Surrogate-model predictions for materials that may not exist (not simulated directly).

[ML-r²SCAN+rVV10 with HSE06 band edges] orthorhombic Cs₂Se₃ (110) grown on cubic AlAs (110): valence-band edge of the film above that of the substrate = 0.22 eV
[ML-r²SCAN+rVV10 with HSE06 band edges] orthorhombic ZnO₂H₂ (010) grown on cubic BaSnO₃ (110), fit 3: valence-band edge of the film above that of the substrate = -0.36 eV
[ML-r²SCAN+rVV10 with HSE06 band edges] cubic CdO (100) grown on orthorhombic ScAlN₂ (010) [wurtzite (10-10)], fit 2: valence-band edge of the film above that of the substrate = -0.93 eV
[ML-r²SCAN+rVV10 with HSE06 band edges] F-43m GaSb(110) on R3m MoS2(0001): valence-band edge of the film above that of the substrate = 0.87 eV
[ML-r²SCAN+rVV10 with HSE06 band edges] rhombohedral Bi₂Se₃ (0001) grown on orthorhombic Au₂O₃ (010): valence-band edge of the film above that of the substrate = 0.51 eV
[ML-r²SCAN+rVV10 with HSE06 band edges] F-43m CdS(100) on Fm-3m PbSe(100): valence-band edge of the film above that of the substrate = -1.43 eV
[ML-r²SCAN+rVV10 with HSE06 band edges] trigonal CaI₂ (0001) grown on tetragonal GeO₂ (100): valence-band edge of the film above that of the substrate = 2.71 eV
[ML-r²SCAN+rVV10 with HSE06 band edges] orthorhombic SrGd₂O₄ (001) grown on cubic Li₂AgSb (110) (remark: 4f levels left out): valence-band edge of the film above that of the substrate = -3.81 eV
[ML-r²SCAN+rVV10 with HSE06 band edges] cubic SrCl₂ (111) grown on rhombohedral InSe (0001), fit 2: valence-band edge of the film above that of the substrate = -2.34 eV
[ML-r²SCAN+rVV10 with HSE06 band edges] P42/mnm GeO2(100) on F-43m CdTe(110): valence-band edge of the film above that of the substrate = -3.16 eV
[ML-r²SCAN+rVV10 with HSE06 band edges] orthorhombic GdGaO₃ (001) grown on cubic BN (110) (remark: 4f levels left out): valence-band edge of the film above that of the substrate = -2.00 eV
[ML-r²SCAN+rVV10 with HSE06 band edges] Fm-3m KF(100) on P63/mmc MgMoN2(10-10), fit 2: valence-band edge of the film above that of the substrate = -6.39 eV
[ML-r²SCAN+rVV10 with HSE06 band edges] P4/nmm BiOBr(001) on Cmce LaOS(201): valence-band edge of the film above that of the substrate = -2.88 eV
[ML-r²SCAN+rVV10 with HSE06 band edges] Fm-3m CeO2(111) on Pnma BaH2(001): valence-band edge of the film above that of the substrate = -1.50 eV
[ML-r²SCAN+rVV10 with HSE06 band edges] cubic SrO (100) grown on hexagonal WS₂ (0001): valence-band edge of the film above that of the substrate = 0.08 eV
[ML-r²SCAN+rVV10 with HSE06 band edges] cubic LiCl (100) grown on cubic C (110): valence-band edge of the film above that of the substrate = -0.93 eV